Predictions of a model fitted to DFT for possibly hypothetical materials (not first-principles results).

At the ML-HSE06 + spin-orbit coupling level, the junction between Zn₀.₂₅Mg₀.₇₅S and AlAs on Zn₀.₉₃₇₅Cd₀.₀₆₂₅S(001) shows an estimated band gap of Zn₀.₂₅Mg₀.₇₅S of 4.0 eV.

At the ML-DFT-r2SCAN level, Pd3MoO8 (space group Immm) shows a single-crystal elastic constant C13 of 159 GPa.

At the ML-r2SCAN+rVV10 level, Rb2ZrO3 (space group Cmcm) shows a density-of-states mass md* for holes of 6 m₀.

According to ML-DFT-r2SCAN, CaMg₅Pt₂ (space group Imma) has an optical absorption per unit volume of a small spherical particle in water between 400 and 700 nm of 29 μm²/μm³.

At the ML-DFT-r2SCAN level, PtGa2Al6 (space group P-62m) shows a minimum plasma energy ħω_p of 4.9 eV.

According to ML-r2SCAN + spin-orbit coupling, GdInMo₂S₈ (space group P3̄m1) has an energy separation of the spin-split conduction bands of 0 meV.

According to ML-DFT-r2SCAN, Ag₃Hg₂In (space group P2/c) has a longitudinal speed of sound of 2.9 km/s.

At the ML-r2SCAN+rVV10 level, La₆Sb₃F₂O (space group C2/m) shows a VLT (10 nm film) of 47 %.

According to ML-r2SCAN+U, CaInCrF6 (space group P3m1) has a single-crystal elastic constant C13 of 22 GPa.

At the ML-r2SCAN+rVV10 level, LaSnInSe3 (space group Cmcm) shows a density-of-states mass md* for holes of 0.6 m₀.

At the ML-r2SCAN+rVV10 level, Cs₂MoO₄ (space group C2/m) shows a cohesive energy of the solid of 5.0 eV per atom.

According to ML-r2SCAN and HSE06, NpCl₃ (space group P6₃/m) has a frequency ω of the strongest infrared-active mode of 144 cm⁻¹.

According to ML-r2SCAN shifted to the HSE06 gap, Gd2Te4O15 (space group P-1) has a static refractive index n(0) of 1.9.

According to ML-DFT-r2SCAN, La₃GdIrSe₆ (space group R3̄c) has an energy of the next same-spin conduction band above the lowest conduction band of 0.0 eV.

At the ML-DFT-r2SCAN level, Sr₁₈AlPd₃Pt₂ (space group I4mm) shows a spectral reflectance R(λ) at 550 nm of 62 %.

According to ML-r2SCAN shifted to the HSE06 gap, Al6Si3Ge4O23 (space group I-4m2) has a direct contribution to the absorption coefficient at 589 nm of 0 per μm.

According to ML-r2SCAN+rVV10 shifted to the HSE06 gap, HoIrBr₆ (space group C2) has a direct absorption edge (α = 10 μm⁻¹) of 3.8 eV.

At the ML-r2SCAN shifted to the HSE06 gap level, PuBr₃ (space group P6₃/m) shows a static refractive index n(0) of 2.0.

At the ML-DFT-r2SCAN level, YNi4B (space group P6/mmm) shows a Young's modulus of 217 GPa.

At the ML-r2SCAN shifted to the HSE06 gap level, RaSr₂Y₆O₁₂ (space group Cmc2₁) shows an ideal solar cell efficiency for a 0.5 μm thick absorber with direct absorption only of 0 %.

At the ML-DFT-HSE06 level, a Sm-for-Al substitution in ordered Ga₁.₇₅Al₀.₂₅O₃ (space group P1̄) (remark: further charges may be stable; 4f levels left out) shows a (1+/0) CTL below the CBM of 3.7 eV.

According to ML-DFT-r2SCAN, NdCo₂AlC (space group Cmcm) (remark: 4f moments left out) has an abs((N_↑ − N_↓)/(N_↑ + N_↓)) at EF of 0 %.

According to ML-DFT-r2SCAN, TaCu5Zn4 (space group P4/mmm) has a ρ × λ (worst axis) of 16 ×10⁻¹⁶ Ω m².

According to ML-r2SCAN+rVV10, Ra₄SrTe₅ (space group R3̄m) has an energy offset of the second conduction band from the first of 0.7 eV.